Compound & Symmetry & System & Method & Remark & Result \\
\hline
amorphous 19.9In2O3–39.7ZnO–27.8SnO2–12.6Ga2O3 (mol%) & - & - & ML-DFT-r2SCAN & a learned potential made the glass & ε(0) 14.5 \\
amorphous 79In2O3–21P2O5 (mol%) & - & - & ML-DFT-r2SCAN & a learned potential made the glass & ε(0) 13.7 \\
Mg2Rh3GaSi4 & P-4m2 & - & ML-DFT-r2SCAN & - & plasma energy 4.76 eV \\
GdMn4Ge2 & Pnnm, no. 58 & (Mn_Ge + Ge_Mn) defect complex, charge: 0 & ML-DFT-r2SCAN & - & antisite pair formation energy (nearby sites) 1.80 eV \\
LaAl0.5In0.5O3/AgTaO3 on SrTiO3(001) & - & - & an ML model of a dielectric-dependent hybrid + spin-orbit coupling & this method failed a lab check & ΔEc (second layer relative to the first layer) -2.47 eV \\
amorphous 77.8SiO2–6.1B2O3–11.1ZnO–5Al2O3 (mol%) & - & - & ML-r2SCAN with HSE06's shift & a learned potential made the glass; this method failed a lab check & estimated Tauc gap energy ET 5.99 eV \\
InGa2Sb3 & Cc, no. 9 & O_{Sb} defect & ML-DFT-HSE06 & further charges may be stable & trap level Et − Ev (0/−) 0.25 eV \\
C14H10O6U & C2/m, no. 12 & - & ML-r2SCAN+rVV10 & - & E_form -0.57 eV atom⁻¹ \\
Co73Si13Ta11P3 glass & - & - & ML-DFT-r2SCAN & a learned potential made the glass; the modulus is about 15% above a fully relaxed glass's & Young's modulus (Y) 175 GPa \\
CuMnCr4S8 & F-43m, no. 216 & - & ML-r2SCAN+rVV10 & - & estimated band-gap energy 0.00 eV \\
SrYLiSe2S & Cmcm, no. 63 & (130) facet, from the bulk band edges & ML-DFT-HSE06 & - & E_vac − E_VBM 5.17 eV \\
RbNaHfTeO6 & F-43m, no. 216 & - & ML-GW (G₀W₀@HSE06) & - & estimated band-gap energy 5.47 eV \\
LaNi9In2 & P4/mbm, no. 127 & (110) facet & ML-DFT-r2SCAN & - & surface energy 1.69 J/m2 \\
Y2NiGe3 & P6/mmm, no. 191 & - & ML-DFT-PBEsol & - & estimated band-gap energy 0.00 eV \\
YCuO2(11-22) (P63/mmc) contacted by Mo(100) (Im-3m), fit 3 & - & - & ML-r2SCAN+rVV10 with HSE06 band edges & this method failed a lab check & n-type Schottky barrier height 1.76 eV \\
Ag2HfRh3V3 & Amm2, no. 38 & - & ML-DFT-r2SCAN & - & estimated band-gap energy 0.00 eV \\